Estimates from a network trained on simulations for real and hypothetical materials (not calculations):

With ML-r²SCAN, we obtain for HfMo₂₃Cu₄₈ (C222) a volume of 13.1 Å³/atom.

With ML-r²SCAN, we obtain for YAlPt (P-62m) a wavelength (dip in reflectance) of 513 nm.

Calculations on ZrTiZn6B4O16 (Pmc21) with ML-r2SCAN shifted to the HSE06 gap yield an onset of direct absorption at 10 per μm of 5.30 eV.

With ML-r²SCAN, we obtain for Sr₂SnAg₂ (C2/m) a reflectance (650 nm) of 53.9 %.